Rough figures, taken from calculations and perturbed at random

h-boron nitride (P6<sub>3</sub>/mmc, hexagonal), substitutional carbon on the boron site (C<sub>B</sub>)
functional: approximate DFT-HSE06
(-1/0) thermodynamic transition level above the valence band edge: 5.34 eV

monoclinic zirconium dioxide, strontium–aluminum complex (Sr<sub>Zr</sub>–Al<sub>Zr</sub>)
functional: approximate DFT-HSE06
remark: the host may rearrange around Al_Zr–Sr_Zr(-1); the host may rearrange around Sr_Zr(0)
binding energy (positive means attraction) for (Al<sub>Zr</sub>–Sr<sub>Zr</sub>)<sup>-1</sup> formed from Al<sub>Zr</sub><sup>-1</sup> + Sr<sub>Zr</sub><sup>0</sup>: 1.36 eV

cubic scandia, hydrogen–magnesium complex (H<sub>i</sub>–Mg<sub>Sc</sub>)
functional: approximate DFT-HSE06
(-2/0) thermodynamic transition level above the valence band edge: 3.99 eV

α-Al2O3 (R-3c), Si on Al's site next to a vacancy of Al
functional: approximate DFT-HSE06
remark: Si_Al–v_Al(+3) can rearrange into a lower defect; the host may rearrange around Si_Al–v_Al(+3); Si_Al–v_Al can rearrange into a lower defect; v_Al(+2) can rearrange into a lower defect; the host may rearrange around v_Al(+2); v_Al can rearrange into a lower defect
binding energy (positive means attraction) for (Si<sub>Al</sub>–v<sub>Al</sub>)<sup>+3</sup> formed from Si<sub>Al</sub><sup>+1</sup> + v<sub>Al</sub><sup>+2</sup>: -0.57 eV

β-gallium(III) oxide (C2/m, monoclinic), vacancy–aluminum complex (v<sub>Ga</sub>–Al<sub>Ga</sub>)
functional: approximate DFT-HSE06
remark: the host may rearrange around Al_Ga–v_Ga(-2); Al_Ga–v_Ga can rearrange into a lower defect
(-2/-1) thermodynamic transition level above the valence band edge: 2.31 eV

gallium nitride (GaN), manganese–germanium complex (Mn<sub>Ga</sub>–Ge<sub>Ga</sub>)
functional: approximate DFT-HSE06
binding energy (positive means attraction) for (Ge<sub>Ga</sub>–Mn<sub>Ga</sub>)<sup>+1</sup> formed from Ge<sub>Ga</sub><sup>+1</sup> + Mn<sub>Ga</sub><sup>0</sup>: 0.43 eV

monoclinic HfO2 (P21/c), Sr on Hf's site next to Ta on Hf's site
functional: approximate DFT-HSE06
remark: the host may rearrange around Sr_Hf–Ta_Hf(+1)
(0/+1) thermodynamic transition level above the valence band edge: 0.39 eV

zircon-type hafnium silicate (I4<sub>1</sub>/amd, tetragonal), interstitial tin diffusion, net charge +4
functional: approximate DFT-HSE06
migration energy (E<sub>m</sub>) parallel to [0 0 1]: 1.3 eV

silicon (Si), chromium–germanium complex (Cr<sub>i</sub>–Ge<sub>Si</sub>)
functional: approximate DFT-HSE06
binding energy (positive means attraction) for (Ge<sub>Si</sub>–Cr<sub>i</sub>)<sup>+1</sup> formed from Ge<sub>Si</sub><sup>0</sup> + Cr<sub>i</sub><sup>+1</sup>: 0 eV

2H-WSe2 (P63/mmc), Mo on W's site next to O on Se's site
functional: approximate DFT-HSE06
binding energy (positive means attraction) for Fermi energy at the conduction band edge: -0.48 eV

4H-silicon carbide, oxygen–vacancy complex (O<sub>i</sub>–v<sub>Si</sub>)
functional: approximate DFT-HSE06
remark: v_Si–O_i can rearrange into a lower defect; v_Si can rearrange into a lower defect
binding energy (positive means attraction) for (v<sub>Si</sub>–O<sub>i</sub>)<sup>+1</sup> formed from v<sub>Si</sub><sup>0</sup> + O<sub>i</sub><sup>+1</sup>: 3.73 eV

α-quartz silica (P3<sub>2</sub>21, trigonal), nitrogen–nitrogen complex (N<sub>O</sub>–N<sub>O</sub>)
functional: approximate DFT-HSE06
remark: the host may rearrange around N_O–N_O(0); N_O–N_O(0) may not be converged
binding energy (positive means attraction) for (N<sub>O</sub>–N<sub>O</sub>)<sup>0</sup> formed from N<sub>O</sub><sup>0</sup> + N<sub>O</sub><sup>0</sup>: 1.03 eV

germanium (Ge), oxygen–gallium complex (O<sub>i</sub>–Ga<sub>Ge</sub>)
functional: approximate DFT-HSE06
binding energy (positive means attraction) for Fermi energy at mid-gap: 0 eV

bulk 2H-tungsten disulfide (P6<sub>3</sub>/mmc, hexagonal), interstitial bromine diffusion, singly negative
functional: approximate DFT-r2SCAN
remark: r2SCAN's barrier changed by -0.40 eV from the smaller supercell to the larger, so it may not be converged in the cell's size
E<sub>m</sub> in the (0 0 1) plane: 1.44 eV

magnesium oxide (MgO), vacancy–sodium complex (v<sub>O</sub>–Na<sub>Mg</sub>)
functional: approximate DFT-HSE06
binding energy (positive means attraction) for (Na<sub>Mg</sub>–v<sub>O</sub>)<sup>+1</sup> formed from Na<sub>Mg</sub><sup>-1</sup> + v<sub>O</sub><sup>+2</sup>: 1.05 eV

hexagonal La2O3 (P-3m1), Hf on La's site next to a vacancy of La
functional: approximate DFT-HSE06
remark: a level of Hf_La(0) may be missing; the host may rearrange around v_La(0)
binding energy (positive means attraction) for neutral pair from neutral constituents: 4.05 eV

zinc oxide (ZnO), indium–fluorine complex (In<sub>Zn</sub>–F<sub>O</sub>)
functional: approximate DFT-HSE06
binding energy (positive means attraction) for neutral pair from neutral constituents: -0.47 eV